Rough figures, taken from calculations and perturbed at random.

The predicted conduction band discontinuity ΔEc (positive if higher in In0.125Al0.25Ga0.625N) for a GaN/In0.125Al0.25Ga0.625N heterostructure, (0001) orientation, at the in-plane lattice constant of In0.125Ga0.875N, using approximate HSE06 with spin–orbit coupling, is about 0.06 eV.
For reference, the approximate HSE06 hybrid DFT Eb for EF = Ev + Eg/2 (energy cost of separating the pair) for a defect pair of Zr incorporated on the Si sublattice and Sn incorporated on the Si sublattice (Zr_Si–Sn_Si) in α-quartz silica (P3_221) is about -0.1 eV.
The approximate HSE06 with spin–orbit coupling data give the conduction band discontinuity ΔEc (positive if higher in MgSe0.6875Te0.3125) for a ZnxCd1−xTe (x = 0.75)/MgSe1−xTex (x = 0.3125) heterostructure, (001) orientation, at the in-plane lattice constant of GaSb as 0.1 eV.
Next is the diamond (001)–Mo interface (remark: this method failed its lab check), where approximate r2SCAN with HSE06 band edges puts the p-SBH at 1.0 eV.
For a Fd-3m ZnGa2O4 (110)/Fm-3m LiH (100) heterostructure, we find the approximate r2SCAN+rVV10 with HSE06 band edges valence band discontinuity ΔEv (positive if higher in ZnGa2O4) to be -1.9 eV.
The approximate r2SCAN+rVV10 with HSE06 band edges number for the conduction band discontinuity ΔEc (positive if higher in BN) of BN on WSe2 is about 2.28 eV.
The segregation energy relative to bulk germanium obtained with approximate HSE06 hybrid DFT for the Ge/Si0.25Ge0.75(001) heterojunction with O incorporated interstitially at the interface (areal density 1.59 × 10¹⁴ cm⁻²) (remark: the alloy is an ordered stand-in) is about -1.78 eV.
The table lists the approximate PBE0 (+4/+1) thermodynamic transition level above the valence band edge for C incorporated on the N sublattice (C_N) in w-aluminum nitride (remark: C_N(+4) may not be converged) as 0.8 eV.
In approximate HSE06 hybrid DFT, the Eb for As_Si⁺¹ + Sc_Si⁰ ⇌ (As_Si-Sc_Si)⁺¹ (energy cost of separating the pair) associated with a defect pair of Sc incorporated on the Si sublattice and As incorporated on the Si sublattice (Sc_Si–As_Si) in 4H-silicon carbide is about 0.28 eV.
For P for Si in plane 1 (site 1, with 2 Pt and 2 Si as neighbours) at a contact of amorphous Pt0.50Si0.50 on Si, sample 3, we find the approximate r2SCAN (VASP, unrelaxed) E_seg relative to the bulk to be -0.8 eV.
For a defect pair of O incorporated on the S sublattice and F incorporated on the S sublattice (O_S–F_S) in 2H-molybdenum disulfide, the (0/−1) thermodynamic transition level above the valence band edge at the approximate r2SCAN meta-GGA level of theory is about 1.59 eV.
In the case of Co migration by the interstitial mechanism in HfSiO4 (I41/amd, zircon-type, charge 0, unpaired electrons: 1), the migration barrier along [0 0 1] from approximate r2SCAN meta-GGA is 0.51 eV.
In the approximate PBE0 description of a defect pair of interstitial Cu and N incorporated on the O sublattice (Cu_i–N_O) in α-alumina (remark: N_O–Cu_i(+5) may not be converged), the (+5/+3) thermodynamic transition level above the valence band edge is 0.43 eV.
Q: What is the approximate HSE06 hybrid DFT E_mig for 3D diffusion for vacancy-mediated Li diffusion on the Mg sublattice in rock-salt magnesium oxide (charge state -3) (remark: The guest and the vacancy have formal charges of one sign, so they may repel, and be kept together only by the definition)? A: about 1.3 eV.
The metastable (0/−1) thermodynamic transition level below the conduction band edge for Al on Hf's site next to Y on Zr's site in HfZrO4 (Pc, an ordered alloy) (remark: the host may rearrange around Al_Hf–Y_Zr(0)), according to approximate HSE06 hybrid DFT, is 4.00 eV.
With the approximate HSE06 hybrid DFT functional, the migration barrier along [0 0 1] for Cl_i diffusion in orthorhombic disilicon dinitride oxide (charge state +1) works out to 1.1 eV.
Using approximate HSE06 hybrid DFT, we find that the Eb for neutral defects (energy cost of separating the pair) for C on S's site next to Nb on W's site in 2H-WS2 (P63/mmc) is about -0.4 eV.
[approximate HSE06 hybrid DFT] The Eb for B_Ga⁰ + Mn_Ga⁰ ⇌ (B_Ga-Mn_Ga)⁰ (energy cost of separating the pair) for B on Ga's site next to Mn on Ga's site in wurtzite GaN (P63mc) is about 0.4 eV.
